- RuFeSi2 in Cm: ML-r2SCAN meta-GGA least unscreened plasma energy over polarisations 2.24 eV
- AgNi9Sn2 in P4/mmm: ML-r2SCAN meta-GGA least unscreened plasma energy over polarisations 2.94 eV
- WCuF6 in R-3m: ML-r2SCAN meta-GGA least unscreened plasma energy over polarisations 0.51 eV
- La2AlAg3Pd4 in P-4m2: ML-r2SCAN meta-GGA least unscreened plasma energy over polarisations 3.21 eV
- VRu2Co in P1: ML-r2SCAN meta-GGA least unscreened plasma energy over polarisations 2.81 eV
- Ti2CrFe in P4/mmm: ML-r2SCAN meta-GGA least unscreened plasma energy over polarisations 4.34 eV
- LaMgAl2 in Pnma: ML-r2SCAN meta-GGA least unscreened plasma energy over polarisations 2.16 eV
- Sr2PdAl7 in P-4m2: ML-r2SCAN meta-GGA least unscreened plasma energy over polarisations 2.83 eV
- MgAu in Pmma: ML-r2SCAN meta-GGA least unscreened plasma energy over polarisations 7.63 eV
- Ag2Au6Zn in P4_2/mnm: ML-r2SCAN meta-GGA least unscreened plasma energy over polarisations 6.93 eV
- Ho3Cu4Sn4 in C2/m: ML-r2SCAN meta-GGA least unscreened plasma energy over polarisations 2.57 eV
- ZnAu6Mg in Pmm2: ML-r2SCAN meta-GGA least unscreened plasma energy over polarisations 7.05 eV
- Y2In3Sn in Pmm2: ML-r2SCAN meta-GGA least unscreened plasma energy over polarisations 3.59 eV
- Sc2CuIr3 in P3m1: ML-r2SCAN meta-GGA least unscreened plasma energy over polarisations 3.04 eV
- Rh3IrAg4 in Immm: ML-r2SCAN meta-GGA least unscreened plasma energy over polarisations 3.38 eV
- Co5Au2Ga2 in I4/mmm: ML-r2SCAN meta-GGA least unscreened plasma energy over polarisations 4.65 eV